a stack of two CuCl2 monolayers was studied in ML-r2SCAN+rVV10 (remark: this method failed a lab check), where its work of separation equals 0.211 J/m².

O2TcTi in P4/mmm, No. 123 was studied in ML-r2SCAN+rVV10, from the Fermi surface, where its mean plasma frequency equals 5.93 eV.

AgGa2SeSi in C2, No. 5 was studied in ML-DFT-r2SCAN, where its bulk modulus equals 64 GPa.

Pnnm FeAs2(101) on P63mc CdSe(10-10) was studied in ML-r2SCAN+rVV10 with HSE06 band edges, where its valence offset (film less substrate) equals 0.76 eV.

Cu2GeHgOSe3 in Pc, No. 7 was studied in ML-DFT-HSE06, where its estimated band gap equals 0.59 eV.

amorphous SiO2/HfO2 with a mixed-oxide dipole layer (75% Ta, 25% Zr) was studied in ML-DFT-r2SCAN (remark: a learned potential made the glass; this method failed a lab check; the HfO2 is largely crystalline), where its threshold shift equals -0.155 V.

AlAs0.75Sb0.25/In0.4375Al0.1875Ga0.375As on InP(001) was studied in ML-HSE06+SOC (remark: this method failed a lab check), where its hole barrier from the first layer into the second equals -0.08 eV.

The Si_Te defect in Be9HgSe3Te7 in Cc, No. 9 was studied in ML-r2SCAN+rVV10 with HSE06 band edges (remark: further charges may be stable), where its transition level above valence band (+1/0) equals 0.42 eV.

Within ML-r2SCAN+rVV10, LuP2S6Tl in P2_1, No. 4 is found to have a hole mass of 1.41 m_e.

Within ML-DFT-r2SCAN, K4Rb2Mg3F12 in C2 is found to have a static permittivity of 7.3.

Within ML-r2SCAN+rVV10 with HSE06 band edges, SrTiO3(100) on BaSe(100) is found to have a valence offset (film less substrate) of -1.91 eV.

Within ML-DFT-r2SCAN, F5KPt in C2/c, No. 15 is found to have a hole mass of 4.1 m_e.

Within ML-r2SCAN+rVV10, the (10-12) surface plane of calcium tin oxide (CaSnO3) in P6_3mc, No. 186 is found to have an ionization potential of 5.83 eV.

Within ML-DD-RSH-CAM with spin-orbit coupling, AlFeO8Sb2 in Cmmm, No. 65 is found to have an estimated band gap of 4.70 eV.

Within ML-DFT-r2SCAN, Cu-doped Au at 600 K is found to have a free energy of segregation to grain boundaries of -0.15 eV.

Within ML-DFT-r2SCAN, AsH7Li2N2 in C2, No. 5 is found to have an energy of formation of -0.44 eV per atom.

Ga8Rh3Y3(012) in Immm, No. 71 was studied in ML-DFT-PBEsol, where its work function equals 3.96 eV.

Within ML-DFT-r2SCAN, amorphous SiO2/HfO2 with a mixed-oxide dipole layer (75% Pr, 25% Li) (remark: a learned potential made the glass; this method failed a lab check; the HfO2 is largely crystalline) is found to have a threshold shift of -0.718 V.

KNbO3/BiAl0.25Y0.75O3 on AgNb0.75Sb0.25O3(001) was studied in an ML model of a dielectric-dependent hybrid+SOC (remark: this method failed a lab check), where its electron barrier from the first layer into the second equals 1.67 eV.

Mg3Ti on amorphous HfSiO4 was studied in ML-DFT-r2SCAN (remark: a learned potential made the glass), where its unrelaxed work of separation equals 1.44 J/m².

Within ML-r2SCAN+rVV10, bilayer TiSe2 (space group 160) (remark: this method failed a lab check) is found to have a work of separation of 0.329 J/m².

Within ML-r2SCAN+rVV10 with HSE06 band edges, 1L MoS2 supported on Rh(100) (remark: this method failed a lab check) is found to have an electron barrier of 0.89 eV.

Within ML-r2SCAN+rVV10, Pd(001)/rock salt-structured TaN(110) (remark: this method failed a lab check) is found to have a work of separation of 4.35 J/m².

BiSnV5 in P4/mmm, No. 123 was studied in ML-DFT-r2SCAN, where its shear modulus equals 53 GPa.

amorphous Zr0.41Hf0.28Sc0.16Ti0.15O1.92 was studied in ML-r2SCAN with HSE06's shift (remark: a learned potential made the glass; this method failed a lab check), where its estimated Tauc gap equals 4.47 eV.

CuFe2Ni8 in C2/m, No. 12 was studied in ML-DFT-r2SCAN, where its plasma frequency equals 5.57 eV.

a-SiO<sub>2</sub>–TiO<sub>2</sub>–Y<sub>2</sub>O<sub>3</sub> (82.5 mol% SiO<sub>2</sub>, 14.4 mol% TiO<sub>2</sub>, 3.1 mol% Y<sub>2</sub>O<sub>3</sub>) was studied in ML-DFT-r2SCAN (remark: a learned potential made the glass), where its estimated gap with tail states equals 3.61 eV.

Within ML-DFT-r2SCAN, the amorphous Al2O3–W3La interface (remark: a learned potential made the glass) is found to have a unrelaxed work of separation of 2.34 J/m².

a stack of two Pb2Bi2Te5 monolayers was studied in ML-r2SCAN+rVV10 (remark: this method failed a lab check), where its work of separation equals 0.310 J/m².

Within ML-r2SCAN+rVV10, Zr(0001)/PbWO4(101) (remark: this method failed a lab check) is found to have a work of separation of 2.29 J/m².

Within ML-DFT-r2SCAN, the amorphous Al2O3–crystalline NbAlRe2 interface, with 7 O/nm² at the interface (remark: a learned potential made the glass; this method failed a lab check) is found to have an effective work function of 4.69 eV.

the interface of Al0.625Ga0.375As0.8125P0.1875 with In0.125Al0.5625Ga0.3125As0.75P0.25, (001) orientation, at the in-plane lattice constant of InP was studied in ML-HSE06+SOC (remark: this method failed a lab check), where its hole barrier from the first layer into the second equals 0.02 eV.